A fitted model's guesses for known or invented materials (not first-principles results)

ML-r²SCAN+rVV10 with HSE06 band edges run on ZnGeAs2(101) covered by ZrSiO4(100), lattice match 2 finished: valence offset (film less substrate) = -4.14 eV
ML-r²SCAN+rVV10 with HSE06 band edges run on CdCl2(0001) covered by HgF2(111) finished: valence offset (film less substrate) = 0.45 eV
ML-r²SCAN+rVV10 with HSE06 band edges run on Ag2SiS3(10-1) covered by cubic GaN(111)B finished: valence offset (film less substrate) = -0.46 eV
ML-r²SCAN+rVV10 with HSE06 band edges run on hexagonal MoTe2(0001) covered by HfSiO4(101) finished: valence offset (film less substrate) = -1.84 eV
ML-r²SCAN+rVV10 with HSE06 band edges run on PbI2(0001) [4H polytype] covered by Ag2BaSnS4(010) finished: valence offset (film less substrate) = 1.27 eV
ML-r²SCAN+rVV10 with HSE06 band edges run on TeO2(110) covered by PbF2(111) finished: valence offset (film less substrate) = -0.85 eV
ML-r²SCAN+rVV10 with HSE06 band edges run on Ag2GeO3(001) covered by RuSb2(010) finished: valence offset (film less substrate) = 0.66 eV
ML-r²SCAN+rVV10 with HSE06 band edges run on Bi12SiO20(110) covered by Ca3AsN(100) finished: valence offset (film less substrate) = 2.22 eV
ML-r²SCAN+rVV10 with HSE06 band edges run on monoclinic Ga2O3(100) covered by NaBiO3(0001) finished: valence offset (film less substrate) = 0.19 eV
ML-r²SCAN+rVV10 with HSE06 band edges run on BaSb2O6(11-20) covered by tetragonal ZrO2(001) finished: valence offset (film less substrate) = 0.44 eV
ML-r²SCAN+rVV10 with HSE06 band edges run on AgInSe2(110) covered by ferroelectric orthorhombic HfO2(110) finished: valence offset (film less substrate) = -2.56 eV
ML-r²SCAN+rVV10 with HSE06 band edges run on Immm Na2PtO2(011) on P-3m1 SnS2(0001) finished: valence offset (film less substrate) = 1.15 eV
ML-r²SCAN+rVV10 with HSE06 band edges run on P-3m1 CaMg2As2(0001) on R-3m MgAl2Se4(0001) finished: valence offset (film less substrate) = 1.71 eV
ML-r²SCAN+rVV10 with HSE06 band edges run on Cmc21 Ag2GeS3(100) on P63mc InN(10-10) finished: valence offset (film less substrate) = 0.34 eV
ML-r²SCAN+rVV10 with HSE06 band edges run on Rb2CaH4(001) covered by Cu3TaTe4(100) finished: valence offset (film less substrate) = 0.93 eV
ML-r²SCAN+rVV10 with HSE06 band edges run on Pnnm OsP2(010) on P3221 SiO2(10-11), fit 2 finished: valence offset (film less substrate) = 3.16 eV